# Neural-network predictions (not calculations)

CaMgTeSe (P6<sub>3</sub>mc), at 300 K by ML-DFT-r2SCAN -> phonon thermal conductivity of the isotopically pure crystal 4.3 W/m-K
Rb<sub>3</sub>Mg<sub>3</sub>BiSb<sub>2</sub>O<sub>9</sub> (Cmcm) by ML-DFT-r2SCAN -> static dielectric constant 9.0
Cu2Na3PuO6 (C2/m) by ML-DFT-r2SCAN -> effective mass of holes 6.3 mₑ
TlSbTe<sub>2</sub>(0001) [R-3m] with a Bi<sub>2</sub>Te<sub>2</sub>S(0001) [R-3m] overlayer by ML-r2SCAN+rVV10 with HSE06 band edges -> valence band offset of the film with respect to the substrate -1.18 eV
Ba<sub>3</sub>Zr<sub>2</sub>Sc<sub>6</sub>CuO<sub>17</sub> (Pnma) by ML-DFT-r2SCAN (remark: without LO-TO splitting) -> maximum zone-center phonon frequency (no LO-TO splitting) 734 1/cm
CuAlO<sub>2</sub>(01−12) (delafossite type) with a Bi(0001) overlayer by ML-r2SCAN+rVV10 with HSE06 band edges -> n-type Schottky barrier height 1.66 eV
Na<sub>3</sub>AgSn<sub>4</sub>O<sub>8</sub> (P2/m) by ML-r2SCAN+U -> shear elastic modulus 36.8 GPa
ZrO<sub>2</sub>/Os<sub>3</sub>Pt interface by ML-DFT-r2SCAN (remark: a learned potential made the glass) -> ideal work of separation with unrelaxed surfaces 2.03 J/m²